The numbers that follow are not calculations or measurements: all are machine-learned estimates of what the specified method would give. Some random noise has been added.

The table lists the ML-estimated DFT (r2SCAN) segregation energy (final minus initial energy as the dopant leaves the semiconductor interior for the best interface site) for the VIr/Si(111) interface with an extra scandium atom between lattice sites (remark: an idealized interface) as about -3.0 eV.
With exchange and correlation described by ML-estimated DFT (r2SCAN), the segregation energy (negative when the best interface site is more stable than a site inside the semiconductor) for Pt3Si on SiGe(001) with one sulfur atom in an interstitial position at the interface (remark: an idealized interface) is about -2.66 eV.
Note that the ML-estimated DFT (r2SCAN) interface segregation energy (referenced to the dopant inside the semiconductor, negative if the best interface site attracts it) for antimony on the Si sublattice at the Ni2Si/SiGe(110) interface (remark: an idealized interface) is -0.73 eV.
This section concerns a single phosphorus atom replacing Ge placed at the TiSi (FeB type)-on-Ge(110) interface (remark: an idealized interface), whose segregation energy in ML-estimated DFT (r2SCAN) is -1.89 eV.
The ML-estimated DFT (r2SCAN) segregation energy (minimum dopant energy over interface sites minus its energy within the semiconductor) for scandium at an interstitial site at the interface of Yb on Si(111) (remark: an idealized interface) is -2.4 eV.
With the ML-estimated DFT (r2SCAN) functional, the dopant segregation energy (best interface site relative to the semiconductor interior, negative if the interface is preferred) for nickel at an interstitial site at the interface between HfOs and Si(110) (remark: an idealized interface) works out to -1.50 eV.
Density functional theory with ML-estimated DFT (r2SCAN) puts the segregation energy per dopant atom for a substitutional tellurium atom where Mo3Si meets Si(111) (remark: an idealized interface) at about -1.0 eV.
The ML-estimated DFT (r2SCAN) functional places the segregation energy (minimum dopant energy over interface sites minus its energy within the semiconductor) for indium on a host lattice site in the interfacial region of Ti (hcp)/Ge(110) (remark: an idealized interface) at -0.9 eV.
